Rough figures, taken from calculations and perturbed at random

Crystal	Space group	Case	Functional	Result
monoclinic hafnium(IV) oxide	#14	In_Hf-In_Hf associate	approximate HSE06	pairing energy (energy released on pairing) for neutral defects 1.37 eV
4H-carborundum	-	Al_Si-Ge_Si associate	approximate HSE06	pairing energy (energy released on pairing) for Al_Si× + Ge_Si× ⇌ (Al_Si–Ge_Si)× -0.04 eV